Machine-learning estimates, not calculations

Calculations on the Mg_B substitutional defect paired with the B monovacancy at nearest-neighbour distance in cubic BN with estimated HSE06 yield a complex binding energy for total charge -3 of -0.16 eV.
With ML-estimated HSE06, we obtain for the Li-on-Zr substitution adjacent to the Re-on-Hf substitution in Hf0.5Zr0.5O2 in hafnia's polar orthorhombic form, with Hf and Zr in alternate (001) planes a binding energy (positive if they attract) (Li_Zr(-3) + Re_Hf(-3) → Li_Zr–Re_Hf(-6)) of -1.02 eV.
With estimated HSE06, we obtain for a nearest-neighbor pair of an extra, interstitial Co atom and B replacing an Al atom in α-Al2O3 a binding energy associated with B_Al(0) + Co_i(-1) → B_Al–Co_i(-1) of 2.46 eV.
With ML-predicted HSE06, we obtain for N substituting for O and an interstitial Mn atom side by side in monoclinic HfO2 a charge-neutral pair binding energy of 2.73 eV.